Formula	Symmetry	Method	Predicted band gap with SOC [eV]
tetragonal Al9 Bi1 Sn2	P4/mmm, tetragonal	ML-r2SCAN	0.0
CsInSn4Se8Te2	I-4	ML-HSE06	2.0
cubic O6 Sr2 Ti1 Zr1	Fm3̄m, cubic	ML-HSE06	4.0
tetragonal CrTe (chromium monotelluride)	P4/nmm, tetragonal	ML-r2SCAN+rVV10	0.0